Properties predicted by machine learning

With ML-r2SCAN+rVV10 with HSE06 band edges, we obtain for the BiOCl(001)/Mo(110) interface an electron barrier of -0.10 eV.
With ML-r2SCAN+rVV10 with HSE06 band edges, we obtain for the YOF(0001)/Pb(111) interface an electron barrier of 2.81 eV.
With ML-r2SCAN+rVV10 with HSE06 band edges, we obtain for the LaAlO3(10−10)/CuZn(110) interface an electron barrier of 1.87 eV.
With ML-r2SCAN+rVV10 with HSE06 band edges, we obtain for the Hf-terminated SrHfO3(010)/Re(0001) interface an electron barrier of 2.38 eV.
With ML-r2SCAN+rVV10 with HSE06 band edges, we obtain for Pd(001) on Li2O(110) (antifluorite structure) an electron barrier of 4.05 eV.
With ML-r2SCAN+rVV10 with HSE06 band edges, we obtain for RuAl(110) on NaTaO3(120) (orthorhombic perovskite structure) an electron barrier of 0.32 eV.
Calculations on the Ta2O5(100)/Sn(100) interface with ML-r2SCAN+rVV10 with HSE06 band edges yield an electron barrier of 0.47 eV.
With ML-r2SCAN+rVV10 with HSE06 band edges, we obtain for Al3Sc(111) on Ca-ended CaZrO3(010) (orthorhombic perovskite structure) an electron barrier of 1.15 eV.
With ML-r2SCAN+rVV10 with HSE06 band edges, we obtain for V(110) on GeO2(100) (rutile structure) an electron barrier of 0.14 eV.
With ML-r2SCAN+rVV10 with HSE06 band edges, we obtain for the LiTaO3(10−10)/Pd(111) interface an electron barrier of 2.14 eV.
Calculations on the LiYF4(101)/Rh(111) interface with ML-r2SCAN+rVV10 with HSE06 band edges yield an electron barrier of 4.65 eV.
Calculations on the Ca-terminated CaTiO3(010)/Ni(001) interface with ML-r2SCAN+rVV10 with HSE06 band edges yield an electron barrier of 0.99 eV.